| formula | symmetry | method | stiffness matrix element C13 [GPa] |
|---|---|---|---|
| As3 Ca2 Ga2 Pt2 | I4̄m2, tetragonal | ML-DFT (r2SCAN) | 65 |
| Bi6 In2 Li1 Sc3 | Cmmm, orthorhombic | ML-DFT (r2SCAN) | 40 |
| Au4 Ca2 Si1 Sr2 Zn3 | P3̄m1, trigonal | ML-DFT (r2SCAN) | 39 |
| Ba1 Bi2 O5 | Pbca, orthorhombic | ML-DFT (r2SCAN) | 45 |
| C1 Li2 Mn1 O7 P1 | P2₁/m, monoclinic | ML-DFT (r2SCAN) | 48 |
| Ba2 Fe2 Mg3 | C2/m, monoclinic | ML-DFT (r2SCAN) | 16 |
| Ge2 Pt1 Si1 Sr1 | I4mm, tetragonal | ML-DFT (r2SCAN) | 67 |
| Ba1 Ga4 Mg3 Sn12 | P1, triclinic | ML-DFT (r2SCAN) | 31 |
| Br4 Cu2 H10 La12 O8 | P2₁/c, monoclinic | ML-r2SCAN+rVV10 | 34 |
| Sc12 Y1 Zn3 | R3m, rhombohedral | ML-DFT (r2SCAN) | 31 |
| TiMo6Mn | R-3m | ML-DFT (r2SCAN) | 140 |
| IrPtSn4 | P4/mmm | ML-DFT (r2SCAN) | 93 |